Calculated results with some random noise added

{"formula": "HfO2", "sg": "Pca21", "case": "Si on Hf's site next to Ti on Hf's site", "xc": "approximate hybrid DFT (HSE06)", "binding energy E_b (positive if bound) for neutral pair from neutral constituents [eV]": 0.86}
{"formula": "hexagonal La2O3", "sg": "P-3m1", "case": "F on O's site next to Y on La's site", "xc": "approximate hybrid DFT (HSE06)", "transition level ε(1−/1+) measured from the VBM [eV]": 4.76}
{"formula": "wurtzite AlN", "sg": "P63mc", "case": "substitutional hafnium impurity at the aluminum site neighboring a missing aluminum atom", "xc": "approximate hybrid DFT (HSE06)", "transition level ε(0/1+) measured from the VBM [eV]": 0.93}
{"formula": "β-Ga2O3", "sg": "C2/m", "case": "substitutional calcium impurity at the gallium site neighboring a substitutional tin impurity at the gallium site", "xc": "approximate hybrid DFT (HSE06)", "transition level ε(0/1+) measured from the VBM [eV]": 0.2}
{"formula": "C", "sg": "Fd-3m", "case": "S on C's site next to interstitial H", "xc": "approximate hybrid DFT (HSE06)", "binding energy E_b (positive if bound) for S(C)^{×} + H(i)^{×} → (S(C)-H(i))^{×} [eV]": 2.69}
{"formula": "α-Al2O3", "sg": "R-3c", "case": "Hf on Al's site next to a vacancy of Al", "xc": "approximate hybrid DFT (HSE06)", "acceptor ionization energy (1−/0) [eV]": 1.63}
{"formula": "monoclinic ZrHfO4", "sg": "Pc", "case": "substitutional titanium impurity at the hafnium site neighboring a substitutional yttrium impurity at the hafnium site, ordered alloy", "xc": "approximate hybrid DFT (HSE06)", "transition level ε(3−/2−) measured from the VBM [eV]": 5.5}
{"formula": "Co", "sg": "P63/mmc", "case": "Si migration by the vacancy mechanism, hcp, on Co's site, paired with a vacancy of Co", "xc": "approximate DFT (r2SCAN)", "E_m in the (0 0 1) plane [eV]": 0.63}
{"formula": "β-Si3N4", "case": "substitutional carbon impurity at the nitrogen site neighboring an oxygen interstitial defect", "xc": "approximate hybrid DFT (HSE06)", "binding energy E_b (positive if bound) for neutral pair from neutral constituents [eV]": 1.87}
{"formula": "rutile SnO2", "sg": "P42/mnm", "case": "Ga on Sn's site next to Zn on Sn's site", "xc": "approximate hybrid DFT (HSE06)", "remark": "the host may rearrange around Ga_Sn–Zn_Sn(-1)", "transition level ε(2−/1−) measured from the VBM [eV]": 1.26}
{"formula": "rhombohedral TaLiO3", "case": "vacancy-assisted diffusion of substitutional sulfur on oxygen sites, q=+2", "xc": "approximate DFT (r2SCAN)", "remark": "The lowest form's or the saddle's largest moves, in the smaller cell and then in HSE06, add up to over 0.8 Å, so HSE06's value is less sure", "E_m in the (0 0 1) plane [eV]": 2.08}
{"formula": "WSe2", "sg": "P63/mmc", "case": "B migration by the interstitial mechanism, bulk 2H, charge +1", "xc": "approximate DFT (r2SCAN)", "E_m in the (0 0 1) plane [eV]": 0.96}
{"formula": "cubic GaP", "case": "substitutional oxygen impurity at the phosphorus site neighboring a hydrogen interstitial defect", "xc": "approximate hybrid DFT (HSE06)", "remark": "at or just beyond a band edge in HSE06", "transition level ε(2−/0) measured from the VBM [eV]": 2.58}
{"formula": "sinoite (Si2N2O)", "case": "substitutional phosphorus impurity at the silicon site neighboring a hydrogen interstitial defect", "xc": "approximate hybrid DFT (HSE06)", "remark": "P_Si–H_i(+2) is lower with its parts further apart", "transition level ε(0/2+) measured from the VBM [eV]": 2.7}
{"formula": "rocksalt MgO", "case": "substitutional scandium impurity at the magnesium site neighboring a hydrogen interstitial defect", "xc": "approximate hybrid DFT (HSE06)", "transition level ε(0/2+) measured down from the CBM [eV]": 2.77}
{"formula": "diamond cubic Si", "case": "substitutional selenium neighboring substitutional selenium", "xc": "approximate hybrid DFT (HSE06)", "binding energy E_b (positive if bound) for neutral pair from neutral constituents [eV]": 1.36}
{"formula": "tetragonal HfSiO4", "sg": "I41/amd", "case": "substitutional fluorine impurity at the oxygen site neighboring antisite silicon on the hafnium sublattice", "xc": "approximate hybrid DFT (HSE06)", "transition level ε(1−/0) measured down from the CBM [eV]": 2.33}
{"formula": "ZB GaAs", "case": "substitutional selenium impurity at the arsenic site neighboring a missing gallium atom", "xc": "approximate hybrid DFT (HSE06)", "remark": "v_Ga can rearrange into a lower defect", "binding energy E_b (positive if bound) for neutral pair from neutral constituents [eV]": 2.53}
{"formula": "rutile (TiO2)", "case": "oxygen divacancy", "xc": "approximate hybrid DFT (HSE06)", "remark": "sensitive to the host's soft mode", "binding energy E_b (positive if bound) for v(O)^{×} + v(O)^{×} → (v(O)-v(O))^{×} [eV]": -0.15}
{"formula": "hexagonal GaN", "case": "substitutional carbon impurity at the gallium site neighboring a substitutional manganese impurity at the gallium site", "xc": "approximate hybrid DFT (HSE06)", "binding energy E_b (positive if bound) for C(Ga)^{•} + Mn(Ga)^{••} → (C(Ga)-Mn(Ga))^{•••} [eV]": 0.37}
{"formula": "Ge-I", "case": "substitutional nitrogen neighboring substitutional tin", "xc": "approximate hybrid DFT (HSE06)", "binding energy E_b (positive if bound) for N(Ge)′ + Sn(Ge)^{×} → (N(Ge)-Sn(Ge))′ [eV]": 0.63}
{"formula": "bixbyite In2O3", "sg": "Ia-3", "case": "N on O's site next to Zn on In's site", "xc": "approximate hybrid DFT (HSE06)", "binding energy E_b (positive if bound) for neutral pair from neutral constituents [eV]": 0.86}
{"formula": "4H-SiC", "sg": "P63mc", "case": "S on C's site next to S on C's site", "xc": "approximate hybrid DFT (HSE06)", "binding energy E_b (positive if bound) for S(C)^{•} + S(C)^{••} → (S(C)-S(C))^{•••} [eV]": -1.09}
{"formula": "cubic Y2O3", "sg": "Ia-3", "case": "substitutional nitrogen impurity at the oxygen site neighboring a hydrogen interstitial defect", "xc": "approximate hybrid DFT (HSE06)", "binding energy E_b (positive if bound) for N(O)′ + H(i)^{•} → (N(O)-H(i))^{×} [eV]": 2.16}
{"formula": "tetragonal ZrSiO4", "sg": "I41/amd", "case": "missing zirconium atom neighboring a hydrogen interstitial defect", "xc": "approximate hybrid DFT (HSE06)", "remark": "the host may rearrange around v_Zr–H_i(+1)", "transition level ε(1−/1+) measured from the VBM [eV]": 1.09}
{"formula": "bulk 2H-WS2", "case": "Ge(i) migration, q=0", "xc": "approximate hybrid DFT (HSE06)", "remark": "r2SCAN's barrier changed by -0.12 eV from the smaller supercell to the larger, so it may not be converged in the cell's size", "E_m in the (0 0 1) plane [eV]": 0.5}
{"formula": "B4 ZnO", "case": "substitutional copper impurity at the zinc site neighboring a missing oxygen atom", "xc": "approximate hybrid DFT (HSE06)", "binding energy E_b (positive if bound) for Fermi energy at the valence band edge [eV]": 0.42}
{"formula": "α-SnO", "sg": "P4/nmm", "case": "Ga on Sn's site next to N on O's site", "xc": "approximate hybrid DFT (HSE06)", "binding energy E_b (positive if bound) for Ga(Sn)^{•} + N(O)′ → (Ga(Sn)-N(O))^{×} [eV]": 0.83}
{"formula": "alpha-quartz SiO2", "case": "substitutional arsenic impurity at the silicon site neighboring a substitutional phosphorus impurity at the silicon site", "xc": "approximate hybrid DFT (HSE06)", "remark": "the host may rearrange around As_Si–P_Si(0)", "transition level ε(0/2+) measured from the VBM [eV]": 2.68}
{"formula": "bixbyite Sc2O3", "case": "P(i) migration, q=-1", "xc": "approximate hybrid DFT (HSE06)", "migration energy (E_m) for three-dimensional transport [eV]": 0.73}
{"formula": "α-quartz GeO2", "sg": "P3121", "case": "substitutional yttrium impurity at the germanium site neighboring a hydrogen interstitial defect", "xc": "approximate hybrid DFT (HSE06)", "remark": "the host may rearrange around Y_Ge–H_i(+2); Y_Ge can rearrange into a lower defect; the host may rearrange around Y_Ge(+1)", "binding energy E_b (positive if bound) for Y(Ge)^{•} + H(i)^{•} → (Y(Ge)-H(i))^{••} [eV]": 0.73}
{"formula": "monoclinic ZnGaInO4", "sg": "P2/m", "case": "interstitial oxygen neighboring interstitial oxygen, ordered alloy", "xc": "approximate hybrid DFT (HSE06)", "binding energy E_b (positive if bound) for O(i)′′ + O(i)^{×} → (O(i)-O(i))′′ [eV]": 0.55}